Calculated results with some random noise added

zinc-blende SiC, vacancy of C next to a vacancy of C / approximate HSE06 / transition level below conduction band (+2/+1): 0.78 eV
wurtzite GaN in P63mc, Si on Ga's site next to interstitial N / approximate HSE06 / transition level below conduction band (+1/0): 1.38 eV
wurtzite AlN, Ge on the Al sublattice in the first coordination shell of a single H interstitial / approximate HSE06 / depth of the 0/-2 level below the CBM: 0.14 eV
polar orthorhombic HfO2 in Pca21, C substituting for O paired with Ta in place of one Hf atom / approximate HSE06 (remark: some electrons of C_O–Ta_Hf(-5) may be the host's own; C_O–Ta_Hf(-5) may not be converged) / transition level below conduction band (-3/-5): 0.3 eV